Surrogate-model predictions

Within ML-predicted HSE06, a selenium dopant on a sulfur site paired with a vanadium interstitial defect in 2H-MoS2 is found to have an E_b for Se_S (q = 0) + vanadium_i (q = 0) -> (Se_S–vanadium_i) (q = 0) (positive if bound) of 0.01 eV.
The Br_Te-Vac_Te associate in sphalerite-type CdTe was studied in estimated HSE06, where its E_b for Br_Te (q = +1) + Vac_Te (q = +2) -> (Br_Te–Vac_Te) (q = +3) (positive if bound) equals -0.38 eV.
Within ML-estimated HSE06, the Cd_Y-Ge_Y associate in cubic Y2O3 [Ia-3] is found to have an E_b for Cd_Y (q = -1) + Ge_Y (q = -2) -> (Cd_Y–Ge_Y) (q = -3) (positive if bound) of -0.15 eV.
Within surrogate HSE06, the Na_Al-Ti_Al associate in alpha-Al2O3 [R-3c] is found to have an E_b for Na_Al (q = -2) + Ti_Al (q = 0) -> (Na_Al–Ti_Al) (q = -2) (positive if bound) of 0.2 eV.
The Mn_Hf-Fe_i associate in HfZrO4 (hafnium zirconium oxide) [Pc] (ordered arrangement of the alloy atoms) was studied in surrogate HSE06, where its E_b for Mn_Hf (q = -1) + Fe_i (q = +2) -> (Mn_Hf–Fe_i) (q = +1) (positive if bound) equals 1.37 eV.
The Al_C-Cl_i associate in C [Fd-3m] was studied in estimated HSE06, where its E_b for Al_C (q = 0) + Cl_i (q = +1) -> (Al_C–Cl_i) (q = +1) (positive if bound) equals 1.77 eV.
C on Si's site next to Mg on Si's site in β-Si3N4 [P63/m] was studied in ML-predicted HSE06, where its E_b for C_Si (q = -2) + Mg_Si (q = -2) -> (C_Si–Mg_Si) (q = -4) (positive if bound) equals -1.02 eV.
Sb on Ga's site next to Si on Ga's site in CuAu-I ordered InGaAs2 [P-4m2] (an ordered alloy) was studied in surrogate HSE06, where its E_b for Sb_Ga (q = +2) + Si_Ga (q = +1) -> (Sb_Ga–Si_Ga) (q = +3) (positive if bound) equals -0.55 eV.
The Hf_La-Lu_La associate in hexagonal La2O3 was studied in ML-HSE06, where its E_b for neutral defects (positive if bound) equals 0.19 eV.
The Mo_In-In_i associate in bixbyite In2O3 [Ia-3] was studied in estimated HSE06, where its E_b for neutral defects (positive if bound) equals 0.78 eV.
Within estimated HSE06, the Zr_Sc-N_i associate in cubic Sc2O3 is found to have an E_b for Zr_Sc (q = +1) + N_i (q = +1) -> (Zr_Sc–N_i) (q = +2) (positive if bound) of -0.14 eV.
Within estimated HSE06, the Mg_Ge-Te_O associate in α-quartz GeO2 is found to have an E_b for Fermi energy at the conduction band edge (positive if bound) of 0.74 eV.